# Learned estimates of DFT results for real and hypothetical materials

compound & symmetry & theory & heat of formation [eV atom⁻¹] \\
\hline
NpCsNaBr$_6$ & P$\bar{3}$1c & ML-r2SCAN+U & -1.79 \\
AgTlK$_2$Br$_4$ & Cmcm & ML-r2SCAN+rVV10 & -1.33 \\